cubic F$_6$InMg [Fm$\bar{3}$m], (111) surface plane by ML-r²SCAN → work function φ 7.14 eV
CuAs [P63/mmc], (10-10) surface by an ML model of the study of adsorption in HSE06+D4 (starting from r2SCAN's structures) → HSE06-D4 adsorption energy of CO -0.38 eV
monoclinic lutetium digermanate (Lu$_2$Ge$_2$O$_7$) [C2/m], (010) surface plane, from the bulk band edges by ML-r²SCAN → E$_{vac}$ − E$_{VBM}$ 6.42 eV
orthorhombic Ba$_2$PtSi$_3$ [Pmm2], (311) surface plane by ML-r²SCAN → surface energy γ 0.73 J/m2
Ta$_{0.64}$Y$_{0.29}$Al$_{0.07}$O$_{2.14}$ glass by ML-r2SCAN with HSE06's shift (remark: a learned potential made the glass; this method failed a lab check) → estimated optical band gap (Tauc) 4.85 eV
triclinic Ba$_2$Pb$_2$S$_{23}$Sm$_6$U$_3$ [P$\bar{1}$], substitutional fluorine impurity at the sulfur site by ML-r2SCAN+rVV10 with HSE06 band edges (remark: further charges may be stable; 4f levels left out) → (+1/0) CTL above the VBM 0.98 eV
La$_x$Y$_{1-x}$GaO$_3$ (x = 0.5)/NaSbO$_3$ heterojunction, coherently strained to (001)-oriented AgNbO$_3$ by an ML model of a dielectric-dependent hybrid with spin–orbit coupling (remark: this method failed a lab check) → VBO (La$_{0.5}$Y$_{0.5}$GaO$_3$ relative to NaSbO$_3$) 0.59 eV
P-3m1 La2O3(01-11) on Pm-3m SrTiO3(110) by ML-r2SCAN+rVV10 with HSE06 band edges → VBO (La$_2$O$_3$ relative to SrTiO$_3$) 0.32 eV
orthorhombic Ag$_8$SiTe$_6$ [Pmn2$_1$] by ML-r2SCAN+rVV10 → valence-band hole effective mass 0.79 mₑ
CdGe7Te8 [R3m], interstitial Ge by ML-HSE (remark: further charges may be stable) → (0/-1) CTL above the VBM 0.42 eV
half-Heusler YPtSb(110)/tetragonal AlGaAs$_2$(112) [zincblende (110)] junction, fit 4 by ML-r2SCAN+rVV10 with HSE06 band edges → VBO (YPtSb relative to AlGaAs$_2$) 1.04 eV
hexagonal Yb$_3$Si$_5$(10$\bar{1}$0) on monoclinic NbSb$_2$(001), fit 3 by ML-r2SCAN+rVV10 (remark: this method failed a lab check) → separation work 2.51 J/m2
hexagonal CrGe$_2$ [P6$_2$22] by ML-GGA-PBEsol → incompressibility 163 GPa
La$_{0.51}$Nb$_{0.43}$Bi$_{0.06}$O$_{1.93}$ glass by ML-r²SCAN (remark: a learned potential made the glass) → static relative permittivity ε$_r$ 23.1
Ag(001) on ZrC(001) (rock salt structure) by ML-r2SCAN+rVV10 (remark: this method failed a lab check) → ideal work of separation (W$_{sep}$) 1.67 J/m2
trigonal neodymium oxycyanamide (Nd$_2$O$_2$(CN$_2$)) [P$\bar{3}$m1] by ML-r²SCAN → isotopically pure average lattice thermal conductivity at 300 K (r2SCAN, BTE) 8.9 W m⁻¹ K⁻¹
scheelite-type lutetium orthophosphate, oxygen diffusion via vacancies, ion charge: -2, path: the easiest by ML-r2SCAN on a learned potential's paths → E$_m$ 0.75 eV
As2Te3 [C2/m], As and Te on each other's sites, charge: 0 by ML-r2SCAN+rVV10 → antisite pair formation energy (nearby sites) 0.63 eV
triclinic Cd$_3$Co$_{12}$MgTe$_{16}$ [P1], substitutional lithium impurity at the magnesium site by ML-r2SCAN+rVV10 with HSE06 band edges (remark: further charges may be stable) → (0/-1) CTL above the VBM 0.16 eV
orthorhombic Mg$_3$O$_7$Sn$_2$ [Cmc2$_1$] by ML-HSE → estimated E$_g$ 4.27 eV
tetragonal Br$_6$Cs$_2$CuFe [I4/mmm] by ML-r2SCAN+U+rVV10 → E$_{form}$ -1.21 eV per atom
β-Al0.75In0.5Ga0.75O3/β-Ga2O3 on β-AlIn0.25Ga0.75O3(010) by an ML model of a dielectric-dependent hybrid with spin–orbit coupling (remark: this method failed a lab check) → CBO (β-Ga$_2$O$_3$ relative to β-Al$_{0.75}$In$_{0.5}$Ga$_{0.75}$O$_3$) 0.07 eV
cubic vanadium metal (V) [Im$\bar{3}$m], isolated Bi solute atom by ML-r²SCAN → dissolution energy from the elemental solute 0.64 eV
B$_{0.53}$Hf$_{0.47}$O$_{1.73}$ glass by ML-r2SCAN+rVV10 (remark: a learned potential made the glass) → formation energy -3.14 eV per atom
NiSc3O6 [R3], (14-50) surface, from the bulk band edges by ML-HSE → E$_{vac}$ − E$_{VBM}$ 6.91 eV
Fm-3m NaCl(100) on Fd-3m Si(110), fit 2 by ML-r2SCAN+rVV10 with HSE06 band edges → VBO (NaCl relative to Si) -3.34 eV
YAg deposited on Si(111), with interfacial Se by ML-r2SCAN with HSE06 band edges (remark: this method failed a lab check) → Φ$_{Bn}$ 0.31 eV
GaN covered by Hf$_{0.9}$Sm$_{0.1}$O$_{1.95}$ by ML-r2SCAN with hybrid band edges (remark: a learned potential made the glass; this method failed a lab check; 4f levels left out) → conduction band offset (Hf$_{0.9}$Sm$_{0.1}$O$_{1.95}$ relative to GaN) 1.84 eV
trigonal Ba$_{12}$Ga$_3$O$_{36}$Ta$_8$V [P$\bar{3}$m1], vacant oxygen site by ML-DD-RSH-CAM (remark: further charges may be stable) → (+1/0) CTL above the VBM 2.33 eV
hexagonal As$_{16}$Be$_{14}$Cs$_7$HgRb$_{11}$ [P6$_3$mc] by ML-r2SCAN+rVV10 → isotopically pure average lattice thermal conductivity at 300 K (r2SCAN, BTE) 0.96 W m⁻¹ K⁻¹
orthorhombic Ge$_7$O$_{16}$Zr [Immm] by ML-HSE (remark: without LO-TO splitting) → ω$_{max}$(Γ) 870 1/cm
triclinic ordered Hf$_{0.25}$Ti$_{0.75}$O$_2$ [P1] by ML-r²SCAN (remark: without LO-TO splitting) → ω$_{max}$(Γ) 821 1/cm